Sr4Ca2Y2Rh4N10O5 [P1] | ML-r2SCAN, quasi-harmonic to first order | average linear CTE at room temperature (r2SCAN) 10.4 ppm/K
Ta$_{10}$C$_{9}$(42$\bar{3}$) surface [C2/c] | ML-r2SCAN | γ$_{surf}$ 1.92 J/m²
melt-quenched amorphous Ba$_{0.53}$Ta$_{0.47}$O$_{1.705}$ | ML-r2SCAN+rVV10 (remark: a learned potential made the glass) | energy of formation -3.22 eV atom⁻¹
amorphous Nb37B35Ta28 | ML-r2SCAN (remark: a learned potential made the glass) | energy of formation -0.27 eV atom⁻¹
Sc$_{27}$BiTe$_{6}$MoSe [P2$_{1}$/c] | ML-HSE06 | predicted band gap E$_{g}$ 0.00 eV
a-Ni$_{0.55}$Bi$_{0.25}$Co$_{0.2}$ | ML-r2SCAN (remark: a learned potential made the glass) | energy of formation 0.18 eV atom⁻¹
Si$_{3}$Ge covered by a-Al$_{0.9}$Ba$_{0.1}$O$_{1.45}$ | ML-r2SCAN with hybrid band edges (remark: a learned potential made the glass; this method failed a lab check) | conduction band discontinuity ΔE$_{c}$ (positive if higher in Al$_{0.9}$Ba$_{0.1}$O$_{1.45}$) 1.93 eV
Ca$_{5}$Sb$_{3}$ on top of SiGe(001) | ML-r2SCAN with HSE06 band edges (remark: this method failed a lab check) | electron injection barrier 0.43 eV
F-43m NbFeSb(110) on Pm-3m BaSnO3(100) | ML-r2SCAN+rVV10 with HSE06 band edges | valence band discontinuity ΔE$_{v}$ (positive if higher in NbFeSb) 2.60 eV
SrAl2Ge2 [Pnma], (100) surface | ML-r2SCAN | γ$_{surf}$ 0.84 J/m²
YbPd(110) on top of tetragonal BaTiO$_{3}$(110) | ML-r2SCAN+rVV10 (remark: this method failed a lab check) | ideal work of separation 1.92 J/m²
Pbca ZnSb(001) on P63/mmc MoTe2(0001) | ML-r2SCAN+rVV10 with HSE06 band edges | valence band discontinuity ΔE$_{v}$ (positive if higher in ZnSb) 0.64 eV